ML estimates for known or invented materials (not calculations):

[ML-r²SCAN on a learned potential's paths] Hf₂GeSi (No. 11), vacancy-mediated Ge self-diffusion, path: the easiest: migration barrier = 0.91 eV
[ML-hybrid DFT (HSE06)] TiSc₂S₄ (No. 12), S_Ti (remark: further charges may be stable): transition level above valence band (+1/0) = 0.19 eV
[ML-r²SCAN with HSE06 band edges] AlGaSb₂(110) covered by LaB₆ (remark: this method failed a lab check): electron barrier = 0.46 eV
[ML-HSE06+SOC] AlₓGa₁₋ₓP (x = 0.125)/Si₁₋ₓGeₓ (x = 0.40625), (110) orientation, at the in-plane lattice constant of GaAs (remark: this method failed a lab check): electron barrier from the first layer into the second = -0.28 eV
[ML-r²SCAN+rVV10] amorphous Te37Al37Hf26 oxide (remark: a learned potential made the glass): density = 5.81 g/cm³
[ML-hybrid DFT (HSE06)] FeAsO4 (I41md): electronic permittivity = 4.89
[ML-DFT (r2SCAN)] Al8VZn2Ga12Co5 (I4/mmm): shear modulus = 64 GPa
[ML-DFT (r2SCAN)] lanthanum (La) (No. 194), dilute limit of Sr doping: heat of solution from its element = 0.42 eV
[ML-r²SCAN+rVV10] InAgSr(101̄2) surface (No. 194): surface energy = 0.74 J/m2
[ML-DFT (r2SCAN)] Fe₃Cd gate electrode on a-Al₂O₃ (remark: a learned potential made the glass): unrelaxed work of separation = 0.65 J/m²
[ML-r²SCAN+rVV10] melt-quenched amorphous (In₂O₃)₀.₄₂₄(Ga₂O₃)₀.₁₆₁(HfO₂)₀.₃₀₅(Al₂O₃)₀.₁₁ (remark: a learned potential made the glass): Young's modulus = 118 GPa
[ML-r²SCAN+rVV10] Zr5GeSb3 (P63/mcm): formation energy = -0.91 eV/atom
[ML-RPBE] Mo₅TiN₄(100) surface (No. 12): adsorption energy of CO by RPBE = -1.73 eV
[ML-HSE06+SOC] In₀.₃₁₂₅Al₀.₃₁₂₅Ga₀.₃₇₅As₀.₂₅P₀.₇₅/Zn₀.₀₆₂₅Cd₀.₅₆₂₅Mg₀.₃₇₅S₀.₃₇₅Te₀.₆₂₅, (001) orientation, at the in-plane lattice constant of InP (remark: this method failed a lab check): hole barrier from the first layer into the second = 0.06 eV
[ML-DFT (r2SCAN)] C₁₈H₁₀Cr₂O₆ (No. 14): mean lattice thermal conductivity with one isotope of each element at 300 K by the Boltzmann equation in r2SCAN = 1.99 W/(m K)
[ML-DFT (r2SCAN)] Tl in Pt at 650 K: free energy of segregation to grain boundaries = -0.44 eV
[an ML model of a learned potential] melt-quenched amorphous Ga₉Ge₁₀Sb₁₁Se₇₀ (at.%): density = 4.54 g/cm³
[ML-DFT (r2SCAN)] amorphous SiO₂/HfO₂ with a mixed-oxide dipole layer (75% Ba, 25% Nd) (remark: a learned potential made the glass; this method failed a lab check; the HfO2 is largely crystalline): threshold shift = -1.200 V
[ML-DFT (r2SCAN)] Al₄RhNiSc₂ (No. 38): plasma frequency = 4.05 eV
[ML-hybrid DFT (HSE06)] AgSiTaO5 (C2/c), (110) surface, from the bulk band edges: ionization potential = 7.57 eV
[ML-DFT (r2SCAN)] PdGa₄Y₂Tb (No. 11): shear modulus = 52 GPa
[ML-r²SCAN+rVV10] amorphous Si53Ti37N10 oxynitride with 32% N (remark: a learned potential made the glass): formation energy = -2.37 eV/atom
[ML-PBEsol+U] V₂LaAcCa₄O₁₂ (No. 2): electronic permittivity = 4.35
[ML-DFT (r2SCAN)] Sn₂CuCoZr₂ (No. 115) (remark: without LO-TO splitting): highest zone-center phonon = 235 cm-1